crystal; theory; remark; result
InGaP (12.5% In)/Al₀.₅₆₂₅Ga₀.₄₃₇₅As₀.₀₆₂₅P₀.₉₃₇₅ heterojunction on AlAs(001); ML-HSE06 + spin-orbit coupling; this method failed a lab check; valence band step from Al₀.₅₆₂₅Ga₀.₄₃₇₅As₀.₀₆₂₅P₀.₉₃₇₅ to In₀.₁₂₅Ga₀.₈₇₅P 0.27 eV
In₀.₃₇₅Ga₀.₆₂₅As₀.₈₁₂₅Sb₀.₁₈₇₅/Cd₀.₈₁₂₅Mg₀.₁₈₇₅S₀.₈₁₂₅Te₀.₁₈₇₅ heterojunction on InP(001); ML-HSE06 + spin-orbit coupling; this method failed a lab check; valence band step from Cd₀.₈₁₂₅Mg₀.₁₈₇₅S₀.₈₁₂₅Te₀.₁₈₇₅ to In₀.₃₇₅Ga₀.₆₂₅As₀.₈₁₂₅Sb₀.₁₈₇₅ 1.13 eV
InAs/In₀.₆₂₅Ga₀.₃₇₅As₀.₈₇₅P₀.₁₂₅ heterojunction on InAs(110); ML-HSE06 + spin-orbit coupling; this method failed a lab check; valence band step from In₀.₆₂₅Ga₀.₃₇₅As₀.₈₇₅P₀.₁₂₅ to InAs -0.08 eV
In0.5Ga0.5P/Si0.375Ge0.625 on GaAs(001); ML-HSE06 + spin-orbit coupling; this method failed a lab check; valence band step from Si₀.₃₇₅Ge₀.₆₂₅ to In₀.₅Ga₀.₅P -0.71 eV
In0.0625Al0.8125Ga0.125As0.9375Sb0.0625/GaAs on GaAs(110); ML-HSE06 + spin-orbit coupling; this method failed a lab check; valence band step from GaAs to In₀.₀₆₂₅Al₀.₈₁₂₅Ga₀.₁₂₅As₀.₉₃₇₅Sb₀.₀₆₂₅ -0.27 eV
In₀.₁₂₅Ga₀.₈₇₅As₀.₁₈₇₅Sb₀.₈₁₂₅/AlGaSb (18.75% Al) heterojunction on GaSb(110); ML-HSE06 + spin-orbit coupling; this method failed a lab check; valence band step from Al₀.₁₈₇₅Ga₀.₈₁₂₅Sb to In₀.₁₂₅Ga₀.₈₇₅As₀.₁₈₇₅Sb₀.₈₁₂₅ 0.02 eV
ZnS/MgS heterojunction on AlAs₀.₁₂₅Sb₀.₈₇₅(001); ML-HSE06 + spin-orbit coupling; this method failed a lab check; valence band step from MgS to ZnS 1.12 eV
In₀.₃₁₂₅Al₀.₃₁₂₅Ga₀.₃₇₅P/GaAs heterojunction on InP(001); ML-HSE06 + spin-orbit coupling; this method failed a lab check; valence band step from GaAs to In₀.₃₁₂₅Al₀.₃₁₂₅Ga₀.₃₇₅P -0.51 eV
GaAsSb (75% Sb)/GaAsSb (93.75% Sb) heterojunction on InP(001); ML-HSE06 + spin-orbit coupling; this method failed a lab check; valence band step from GaAs₀.₀₆₂₅Sb₀.₉₃₇₅ to GaAs₀.₂₅Sb₀.₇₅ -0.17 eV
GaP/Zn₀.₃₇₅Cd₀.₅₆₂₅Mg₀.₀₆₂₅Se heterojunction on GaP(001); ML-HSE06 + spin-orbit coupling; this method failed a lab check; valence band step from Zn₀.₃₇₅Cd₀.₅₆₂₅Mg₀.₀₆₂₅Se to GaP 0.09 eV
CdSSe (81.25% Se)/GaAsSb (75% Sb) heterojunction on GaSb(110); ML-HSE06 + spin-orbit coupling; this method failed a lab check; valence band step from GaAs₀.₂₅Sb₀.₇₅ to CdS₀.₁₈₇₅Se₀.₈₁₂₅ -1.47 eV
InGaP (93.75% In)/AlSb heterojunction on InAs(001); ML-HSE06 + spin-orbit coupling; this method failed a lab check; valence band step from AlSb to In₀.₉₃₇₅Ga₀.₀₆₂₅P -0.47 eV
GaSb/InAlAs (87.5% In) heterojunction on InP(001); ML-HSE06 + spin-orbit coupling; this method failed a lab check; valence band step from In₀.₈₇₅Al₀.₁₂₅As to GaSb 0.81 eV
GaAsSb (87.5% Sb)/In₀.₀₆₂₅Al₀.₃₁₂₅Ga₀.₆₂₅As₀.₁₂₅Sb₀.₈₇₅ heterojunction on In₀.₆₂₅Al₀.₃₇₅As(001); ML-HSE06 + spin-orbit coupling; this method failed a lab check; valence band step from In₀.₀₆₂₅Al₀.₃₁₂₅Ga₀.₆₂₅As₀.₁₂₅Sb₀.₈₇₅ to GaAs₀.₁₂₅Sb₀.₈₇₅ 0.10 eV
Hg0.5Cd0.5S/Al0.5625Ga0.4375As on Al0.5625Ga0.4375P(001); ML-HSE06 + spin-orbit coupling; this method failed a lab check; valence band step from Al₀.₅₆₂₅Ga₀.₄₃₇₅As to Hg₀.₅Cd₀.₅S -0.66 eV
GaSb/In₀.₁₂₅Al₀.₃₁₂₅Ga₀.₅₆₂₅Sb heterojunction on InAs(110); ML-HSE06 + spin-orbit coupling; this method failed a lab check; valence band step from In₀.₁₂₅Al₀.₃₁₂₅Ga₀.₅₆₂₅Sb to GaSb 0.07 eV
Al0.9375Ga0.0625P/Ge on InP(001); ML-HSE06 + spin-orbit coupling; this method failed a lab check; valence band step from Ge to Al₀.₉₃₇₅Ga₀.₀₆₂₅P -1.26 eV
AlAsSb (75% Sb)/In₀.₂₅Al₀.₃₁₂₅Ga₀.₄₃₇₅Sb heterojunction on InAs(001); ML-HSE06 + spin-orbit coupling; this method failed a lab check; valence band step from In₀.₂₅Al₀.₃₁₂₅Ga₀.₄₃₇₅Sb to AlAs₀.₂₅Sb₀.₇₅ -0.53 eV
CdSe0.0625Te0.9375/Cd0.8125Mg0.1875Se0.125Te0.875 on InSb(110); ML-HSE06 + spin-orbit coupling; this method failed a lab check; valence band step from Cd₀.₈₁₂₅Mg₀.₁₈₇₅Se₀.₁₂₅Te₀.₈₇₅ to CdSe₀.₀₆₂₅Te₀.₉₃₇₅ 0.13 eV
CdSe0.25Te0.75/Hg0.6875Zn0.3125Se0.0625Te0.9375 on MgTe(001); ML-HSE06 + spin-orbit coupling; this method failed a lab check; valence band step from Hg₀.₆₈₇₅Zn₀.₃₁₂₅Se₀.₀₆₂₅Te₀.₉₃₇₅ to CdSe₀.₂₅Te₀.₇₅ -0.41 eV
AlAsSb (6.25% Sb)/InAsSb (43.75% Sb) heterojunction on GaAs(001); ML-HSE06 + spin-orbit coupling; this method failed a lab check; valence band step from InAs₀.₅₆₂₅Sb₀.₄₃₇₅ to AlAs₀.₉₃₇₅Sb₀.₀₆₂₅ -1.30 eV
ZnCdSe (50% Zn)/AlGaAs (37.5% Al) heterojunction on Ge(110); ML-HSE06 + spin-orbit coupling; this method failed a lab check; valence band step from Al₀.₃₇₅Ga₀.₆₂₅As to Zn₀.₅Cd₀.₅Se -0.57 eV
GaAs/GaPSb (56.25% Sb) heterojunction on In₀.₆₂₅Al₀.₃₇₅P(001); ML-HSE06 + spin-orbit coupling; this method failed a lab check; valence band step from GaP₀.₄₃₇₅Sb₀.₅₆₂₅ to GaAs -0.38 eV
Al0.1875Ga0.8125N/In0.25Al0.5625Ga0.1875N on GaN(10−10); ML-HSE06 + spin-orbit coupling; this method failed a lab check; valence band step from In₀.₂₅Al₀.₅₆₂₅Ga₀.₁₈₇₅N to Al₀.₁₈₇₅Ga₀.₈₁₂₅N 0.01 eV
GaAs/Al0.125Ga0.875As0.875P0.125 on AlP(001); ML-HSE06 + spin-orbit coupling; this method failed a lab check; valence band step from Al₀.₁₂₅Ga₀.₈₇₅As₀.₈₇₅P₀.₁₂₅ to GaAs 0.16 eV
AlP/In0.3125Al0.3125Ga0.375As on GaP(001); ML-HSE06 + spin-orbit coupling; this method failed a lab check; valence band step from In₀.₃₁₂₅Al₀.₃₁₂₅Ga₀.₃₇₅As to AlP -1.25 eV
InAs0.8125Sb0.1875/In0.625Ga0.375As0.5Sb0.5 on InAs(001); ML-HSE06 + spin-orbit coupling; this method failed a lab check; valence band step from In₀.₆₂₅Ga₀.₃₇₅As₀.₅Sb₀.₅ to InAs₀.₈₁₂₅Sb₀.₁₈₇₅ -0.17 eV
In₀.₃₁₂₅Al₀.₃₁₂₅Ga₀.₃₇₅As₀.₅Sb₀.₅/In₀.₇₅Ga₀.₂₅As₀.₈₇₅P₀.₁₂₅ heterojunction on GaSb(001); ML-HSE06 + spin-orbit coupling; this method failed a lab check; valence band step from In₀.₇₅Ga₀.₂₅As₀.₈₇₅P₀.₁₂₅ to In₀.₃₁₂₅Al₀.₃₁₂₅Ga₀.₃₇₅As₀.₅Sb₀.₅ 0.18 eV
MgZnO (12.5% Mg)/AlGaN (50% Al) heterojunction on ZnO(101̄0); ML-HSE06 + spin-orbit coupling; this method failed a lab check; valence band step from Al₀.₅Ga₀.₅N to Mg₀.₁₂₅Zn₀.₈₇₅O 0.19 eV
InGaAs (6.25% In)/In₀.₁₂₅Al₀.₁₂₅Ga₀.₇₅As₀.₉₃₇₅Sb₀.₀₆₂₅ heterojunction on In₀.₂₅Al₀.₇₅P(001); ML-HSE06 + spin-orbit coupling; this method failed a lab check; valence band step from In₀.₁₂₅Al₀.₁₂₅Ga₀.₇₅As₀.₉₃₇₅Sb₀.₀₆₂₅ to In₀.₀₆₂₅Ga₀.₉₃₇₅As -0.08 eV
In₀.₃₇₅Ga₀.₆₂₅As₀.₈₁₂₅Sb₀.₁₈₇₅/In₀.₂₅Al₀.₃₇₅Ga₀.₃₇₅As heterojunction on ZnSe(001); ML-HSE06 + spin-orbit coupling; this method failed a lab check; valence band step from In₀.₂₅Al₀.₃₇₅Ga₀.₃₇₅As to In₀.₃₇₅Ga₀.₆₂₅As₀.₈₁₂₅Sb₀.₁₈₇₅ 0.56 eV
Zn0.4375Mg0.5625Se0.4375Te0.5625/In0.5625Al0.4375As0.75Sb0.25 on ZnTe(001); ML-HSE06 + spin-orbit coupling; this method failed a lab check; valence band step from In₀.₅₆₂₅Al₀.₄₃₇₅As₀.₇₅Sb₀.₂₅ to Zn₀.₄₃₇₅Mg₀.₅₆₂₅Se₀.₄₃₇₅Te₀.₅₆₂₅ -0.80 eV